According to ML-r2SCAN+rVV10, CoC4B2H4Cl2 (Cmmm, orthorhombic) has a predicted band-gap deformation potential dE_g/d ln V of 1.15 eV.
At the ML-r2SCAN+U level, α-NiO6PbSe2 shows a predicted band-gap deformation potential dE_g/d ln V of 0.15 eV.
According to ML-r2SCAN+rVV10, AgBa2Na3S2Te6Ti2 (R3m, rhombohedral) has a predicted band-gap deformation potential dE_g/d ln V of 0.93 eV.
At the ML-r2SCAN level, La3O7Ta (P-1, triclinic) shows a predicted band-gap deformation potential dE_g/d ln V of 0.90 eV.
According to ML-r2SCAN+rVV10, Br2S2ScY (Pmm2, orthorhombic) has a predicted band-gap deformation potential dE_g/d ln V of 1.27 eV.
At the ML-r2SCAN+rVV10 level, ILaSe (P4/nmm, tetragonal) shows a predicted band-gap deformation potential dE_g/d ln V of 2.37 eV.
At the ML-r2SCAN level, HoNaSe2 (R-3m, rhombohedral) (remark: 4f levels left out) shows a predicted band-gap deformation potential dE_g/d ln V of 2.60 eV.
At the ML-r2SCAN level, N4Zn (P41212, tetragonal) shows a predicted band-gap deformation potential dE_g/d ln V of 1.02 eV.
At the ML-r2SCAN level, CaK2O6Pd2 (Cmm2, orthorhombic) shows a predicted band-gap deformation potential dE_g/d ln V of -0.39 eV.
According to ML-r2SCAN, As2Bi6O16Zr (C2, monoclinic) has a predicted band-gap deformation potential dE_g/d ln V of 0.59 eV.
According to ML-r2SCAN, Bi2BrErO4 (P4/mmm, tetragonal) (remark: 4f levels left out) has a predicted band-gap deformation potential dE_g/d ln V of 2.10 eV.
According to ML-r2SCAN, Pd3Rb2S4 (Fddd, orthorhombic) has a predicted band-gap deformation potential dE_g/d ln V of 0.30 eV.
At the ML-r2SCAN level, GaHoO3 (P63/mmc, hexagonal) (remark: 4f levels left out) shows a predicted band-gap deformation potential dE_g/d ln V of -6.39 eV.
At the ML-r2SCAN level, BaCa2O5Ti (Immm, orthorhombic) shows a predicted band-gap deformation potential dE_g/d ln V of -1.45 eV.
At the ML-r2SCAN+U level, F5PSb (C2/c, monoclinic) shows a predicted band-gap deformation potential dE_g/d ln V of 0.08 eV.
At the ML-r2SCAN level, Be3Rb2S4 (Ibam, orthorhombic) shows a predicted band-gap deformation potential dE_g/d ln V of 1.32 eV.